Formula, Symmetry, Theory, Compression modulus [GPa]
SrLa2Si3O10, "P2_1/m, no. 11", ML-r²SCAN, 89
Zn8B12O25, P-43m, ML-r2SCAN+rVV10, 191
Hf2Zn, I4/mmm, ML-r²SCAN, 117
Li4BeAl6SnO8N4, "Pmn2_1, no. 31", ML-r2SCAN+rVV10, 131
LaY2RhAl3Si2, "Amm2, no. 38", ML-r²SCAN, 95
Sc3NiPd2Ga3 intermetallic, "P-62m, no. 189", ML-r²SCAN, 119
La3YBi9Sb5 (lanthanum yttrium bismuth antimonide), "P2_1/c, no. 14", ML-r²SCAN, 49.0
ZrTiMoPd, F-43m, ML-r²SCAN, 169